Estimates, from a fitted model

For each compound: ML-estimated thermal conductivity [W/(m K)]; ML-estimated incompressibility [gigapascals]; ML-estimated enthalpy of formation [eV/atom]; ML-estimated melting point [kelvin]; ML-estimated volume per atom [Å³ per atom]
Na6Bi3SbO9 is 1.2, 41.8, -1.59, 1018, 15.51
P-43m Na3NbS3.7Se0.3 is 1.0, 23.4, -1.26, 1008, 24.0
Ge0.91Sn0.09 is 7.0, 72, 0.00, 878, 23.5
InCl3 is 1.7, 13.4, -1.40, 681, 26.5
Ce2Er3BS10 is 1.1, 75, -2.04, 1676, 21.4
CdCeCl4 is 0.78, 33.5, -2.17, 928, 26.8
Sm5In3O12 is 4.9, 150, -3.08, 2259, 14.92
Na6CsSb0.8O3.2 is 1.3, 32.6, -1.33, 1051, 19.90
Ge2Pd3I6Br4 is 0.68, 17.0, -0.43, 557, 32.3
Ca1.004Mg0.982Fe0.0093Ni0.0016Mn0.003C2O6 (#148) is 5.7, 99, -2.38, 1321, 10.59
Ag1.9Bi0.1O is 0.9, 75, -0.22, 999, 16.38
NaFeGe3O8 is 3.5, 85, -1.92, 1335, 12.48
Lu4Si2S3O7 is 2.8, 127, -3.16, 1969, 14.08
BeAl1.98Cr0.02O4 is 29, 243, -3.42, 2227, 8.17
Ca1.23Sc0.001F1.77 is 16, 61, -3.76, 1309, 15.44
NiSbTe is 25, 86, -0.28, 1152, 20.9
CrGeSe3 (#148) is 2.8, 41.0, -0.54, 1131, 22.3
Sr3Sn2Te6 is 0.65, 28.2, -1.13, 1184, 35.2
Cd0.81Zn0.19S is 5.5, 63, -0.82, 1595, 24.1
FeP3 is 18, 144, -0.41, 1472, 13.95
Mn3Ge2Te6 is 1.6, 28.3, -0.34, 958, 27.6
B2Te3 is 6.7, 23.2, 0.06, 883, 25.2
Sb4Si3O12 is 3.6, 44.3, -2.26, 1256, 14.48
BaAl2Ag4GeSe8 is 0.27, 46.2, -0.75, 1187, 25.2
AlGeSe is 12, 35.3, -0.68, 1281, 23.8
YbMn2Bi2 is 2.9, 39.2, -0.36, 1157, 28.0
B7K3O12 is 3.7, 39.3, -2.65, 995, 12.04
In1.96CuSb0.04S3.5 is 2.1, 58, -0.64, 1203, 21.9
indium(II) oxide is 21, 93, -1.59, 1596, 17.51
K2Si0.5Ge0.5F6 is 1.6, 25.6, -3.20, 797, 14.47
Cr2Ge3 (#116) is 3.9, 102, -0.09, 1089, 14.40
Mg2FeSb2 is 2.4, 48.7, -0.32, 1163, 22.8